1. Sc$_{2}$Pt contact to AlGaN$_{2}$(000$\bar{1}$): ML-r²SCAN with HSE06 band edges (remark: this method failed a lab check) n-type Schottky barrier height 1.59 eV
2. TiNi on ZnS(001): ML-r²SCAN with HSE06 band edges (remark: this method failed a lab check) n-type Schottky barrier height 1.03 eV
3. Co$_{2}$Si contact to GaN(000$\bar{1}$): ML-r²SCAN with HSE06 band edges (remark: this method failed a lab check) n-type Schottky barrier height 0.90 eV
4. WRh3 on InP(001): ML-r²SCAN with HSE06 band edges (remark: this method failed a lab check) n-type Schottky barrier height 0.44 eV
5. Pd2Ge on GaN(0001): ML-r²SCAN with HSE06 band edges (remark: this method failed a lab check) n-type Schottky barrier height 1.15 eV
6. NbSn$_{2}$ contact to Ge(110): ML-r²SCAN with HSE06 band edges (remark: this method failed a lab check) n-type Schottky barrier height 0.61 eV
7. TaAl3 on AlGaSb2(001): ML-r²SCAN with HSE06 band edges (remark: this method failed a lab check) n-type Schottky barrier height 0.41 eV
8. HfSn contact to GaAs(100): ML-r²SCAN with HSE06 band edges (remark: this method failed a lab check) n-type Schottky barrier height 0.52 eV